ML estimates for materials that may not exist

ML-DFT-HSE06 gives FeGeIn2S6 (space group P4_2/nbc) an electronic permittivity of 5.79.
ML-DFT-r2SCAN gives C2H3KN10O3 (space group P2_12_12_1) an electronic permittivity of 2.57.